ML-r²SCAN gives a V_F^× center in orthorhombic Ca2 F9 Zn2 (Pnma) (F-rich conditions) a defect formation energy of 0.87 eV.
ML-r²SCAN predicts that a neutral Pd vacancy in TbPdSn (Imm2) (Pd-rich) has a defect formation energy of 1.88 eV.
ML-r²SCAN predicts that a V_In^× center in orthorhombic Ba3 In5 (Cmcm) (In-rich conditions) has a defect formation energy of 1.28 eV.
ML-r²SCAN predicts that a V_Ge^× center in hexagonal Ba1 Ge3 O9 Sn1 (P-6c2) (Ge-rich conditions) has a defect formation energy of 9.50 eV.